ML-r2SCAN+rVV10 predicts that tetragonal Sr4As2O (001) with a cubic RbCl (110) overlayer, fit 2 (remark: this method failed a lab check) has a work of separation of 0.46 J/m².

ML-r2SCAN+rVV10 gives I41/amd Sn(110) on P4/mmm K2PtCl4(111) (remark: this method failed a lab check) a work of separation of 0.31 J/m².

ML-r2SCAN+rVV10 predicts that tetragonal TiAl3 (101) with a monoclinic Lu2WO6 (001) overlayer (remark: this method failed a lab check) has a work of separation of 2.50 J/m².

ML-r2SCAN+rVV10 gives fcc Al (100) with a tetragonal TaO2 (100) overlayer (remark: this method failed a lab check) a work of separation of 1.36 J/m².

ML-r2SCAN+rVV10 predicts that P63/m Nb3Te4(10-10) on Ia-3d Y3Al5O12(110) (remark: this method failed a lab check) has a work of separation of 1.44 J/m².

ML-r2SCAN+rVV10 predicts that tetragonal BaO2 (110) with an orthorhombic GeSe (100) overlayer, fit 2 (remark: this method failed a lab check) has a work of separation of 0.45 J/m².

ML-r2SCAN+rVV10 predicts that orthorhombic YAlO3 (100) with a tetragonal CuGaTe2 (110) overlayer (remark: this method failed a lab check) has a work of separation of 0.73 J/m².

ML-r2SCAN+rVV10 predicts that Pnma Ca2Si(001) on P-3m1 MgI2(01-11) (remark: this method failed a lab check) has a work of separation of 0.66 J/m².

ML-r2SCAN+rVV10 predicts that tetragonal MgF2 (100) with a cubic Li2Te (111) overlayer (remark: this method failed a lab check) has a work of separation of 0.38 J/m².

ML-r2SCAN+rVV10 predicts that SiO2 (110) (I-42d) with a cubic ZrRu (100) overlayer (remark: this method failed a lab check) has a work of separation of 2.53 J/m².

ML-r2SCAN+rVV10 predicts that cubic SnF3 (100) with a rhombohedral AlF3 (0001) overlayer (remark: this method failed a lab check) has a work of separation of 0.97 J/m².

ML-r2SCAN+rVV10 gives cubic RbF (100) with an orthorhombic W2C (010) overlayer, fit 2 (remark: this method failed a lab check) a work of separation of 0.82 J/m².

ML-r2SCAN+rVV10 predicts that Fm-3m Co2MnGa(110) on P41212 GeO2(001) (remark: this method failed a lab check) has a work of separation of 2.06 J/m².

ML-r2SCAN+rVV10 predicts that Fd-3m LaRh2(110) on Im-3m Nb(110), fit 2 (remark: this method failed a lab check) has a work of separation of 4.06 J/m².

ML-r2SCAN+rVV10 predicts that Fm-3m Ir(111) on P-1 Mg2V2O7(010) (remark: this method failed a lab check) has a work of separation of 1.00 J/m².

ML-r2SCAN+rVV10 gives L12 NbRh3 (110) with a zircon-type HfSiO4 (110) overlayer (remark: this method failed a lab check) a work of separation of 1.91 J/m².

ML-r2SCAN+rVV10 predicts that cubic Ge (111) with a fluorite-type NiSi2 (111) overlayer (remark: this method failed a lab check) has a work of separation of 1.88 J/m².

ML-r2SCAN+rVV10 gives orthorhombic As2O5 (100) with a cubic HfO2 (111) overlayer (remark: this method failed a lab check) a work of separation of 1.31 J/m².

ML-r2SCAN+rVV10 gives Fm-3m Ag(110) on P21/c LaVO4(010) (remark: this method failed a lab check) a work of separation of 0.62 J/m².

ML-r2SCAN+rVV10 gives rhombohedral NaInSe2 (10-14) with an α-CdP2 (100) overlayer (remark: this method failed a lab check) a work of separation of 0.52 J/m².

ML-r2SCAN+rVV10 gives tetragonal AgTcO4 (101) with a monoclinic AlGa3N4 (010) [wurtzite (11-20)] overlayer (remark: this method failed a lab check) a work of separation of 1.14 J/m².

ML-r2SCAN+rVV10 predicts that tetragonal PbTiO3 (100) with a hexagonal Tb (0001) overlayer (remark: this method failed a lab check) has a work of separation of 3.10 J/m².

ML-r2SCAN+rVV10 gives tetragonal NbAs (001) with a Heusler Co2MnGe (100) overlayer, fit 2 (remark: this method failed a lab check) a work of separation of 4.84 J/m².

ML-r2SCAN+rVV10 predicts that Fddd TiSi2(111) on Pnma LaRhO3(001) (remark: this method failed a lab check) has a work of separation of 2.79 J/m².

ML-r2SCAN+rVV10 gives β-WP2 (010) with a cubic Xe (110) overlayer (remark: this method failed a lab check) a work of separation of 0.19 J/m².

ML-r2SCAN+rVV10 gives F-43m LiZnN(110) on F-43m ZnSe(110) (remark: this method failed a lab check) a work of separation of 0.91 J/m².

ML-r2SCAN+rVV10 predicts that cubic TiN (100) with an orthorhombic AlInN2 (110) [wurtzite (10-10)] overlayer (remark: this method failed a lab check) has a work of separation of 1.80 J/m².

ML-r2SCAN+rVV10 predicts that Fm-3m CaTe(100) on P21/m ZrSe3(001) (remark: this method failed a lab check) has a work of separation of 0.31 J/m².

ML-r2SCAN+rVV10 gives cubic AlP (110) with a C15 ZrW2 (111) overlayer (remark: this method failed a lab check) a work of separation of 3.35 J/m².

ML-r2SCAN+rVV10 predicts that P63/mmc Ti(0001) on Pnma LaGaO3(100) (remark: this method failed a lab check) has a work of separation of 3.35 J/m².

ML-r2SCAN+rVV10 gives half-Heusler NbFeSb (110) with an orthorhombic GeAsSe (001) overlayer (remark: this method failed a lab check) a work of separation of 1.36 J/m².

ML-r2SCAN+rVV10 predicts that Fm-3m PbSe(111) on I-42d CuGaS2(110) (remark: this method failed a lab check) has a work of separation of 0.32 J/m².